| compound | space group | system | theory | remark | result |
|---|---|---|---|---|---|
| Al2 Li1 P1 S2(100) surface | Pnnm, No. 58 | from the bulk band edges | ML-HSE06 hybrid DFT | - | ionization potential 6.30 eV |
| As1 Co1 Rb1 | P4/nmm, No. 129 | - | ML-r2SCAN meta-GGA | - | formation enthalpy -0.32 eV per atom |
| Al11 Co7 Fe14 Ti2 | P-1, No. 2 | - | ML-r2SCAN meta-GGA | - | plasma frequency 2.64 eV |
| P2$_1$/c ZrO$_2$(110) with a R-3m Ti$_8$C$_5$(0001) overlayer | - | - | ML-r2SCAN+rVV10 with HSE06 band edges | this method failed a lab check | electron Schottky barrier 0.64 eV |
| glassy Se-Sb-Ge (37 at.% Sb and 11 at.% Ge, balance Se) | - | - | ML-HSE06 hybrid DFT | a learned potential made the glass | estimated E$_g$ excluding tail states 1.71 eV |
| Mn4OF6 | P63mc | - | ML-r2SCAN+U | without LO-TO splitting | highest optical phonon frequency at Γ 541 cm^-1 |
| glassy Se-Sb-Ge (26 at.% Sb and 22 at.% Ge, balance Se) | - | - | ML-r2SCAN+D3 | a learned potential made the glass | formation energy -0.13 eV per atom |
| GaSi3C3N | Amm2 | - | ML-r2SCAN meta-GGA | - | effective mass of a hole (m*$_h$) 0.72 m0 |
| Ti3N4 | P31c | (10-10) surface | ML-r2SCAN meta-GGA | - | specific surface energy 1.65 J/m^2 |
| Al1 Mg8(116) surface | I4/mmm, No. 139 | - | ML-r2SCAN+rVV10 | - | specific surface energy 0.80 J/m^2 |
| amorphous Hf83Se13Al4 oxide | - | - | ML-r2SCAN with HSE06's shift | a learned potential made the glass; this method failed a lab check | estimated Tauc optical gap 4.84 eV |
| Zr$_5$P$_2$Te$_4$ bilayer | - | - | ML-r2SCAN+rVV10 | this method failed a lab check | work of adhesion (W$_{ad}$) 0.381 J/m^2 |
| Cs1 Lu1 Mn1 Se3 | Cmcm, No. 63 | - | ML-r2SCAN+rVV10 | - | formation enthalpy -1.64 eV per atom |
| La$_{0.5}$Y$_{0.5}$Sc$_{0.75}$Lu$_{0.25}$O$_3$/PbZrO$_3$ heterojunction on Sr$_{0.5}$Pb$_{0.5}$Zr$_{0.25}$Sn$_{0.75}$O$_3$(001) | - | - | an ML model of a dielectric-dependent hybrid + spin-orbit coupling | this method failed a lab check | valence-band offset (first layer minus the second layer) -0.61 eV |
| RhP2 | P21/c | Se on P's site, in the growth that favours it most | ML-r2SCAN with HSE06 band edges | further charges may be stable | formation energy with the Fermi level at midgap 0.42 eV |
| In$_{0.875}$Al$_{0.125}$P/Si$_{0.96875}$Ge$_{0.03125}$ heterojunction on Si(001) | - | - | ML-HSE06 + spin-orbit coupling | this method failed a lab check | valence-band offset (first layer minus the second layer) 0.11 eV |